{"formula": "orthorhombic Pd2PtTe2", "sg": "Ibam", "xc": "ML-DFT-r2SCAN", "Young's modulus [GPa]": 78}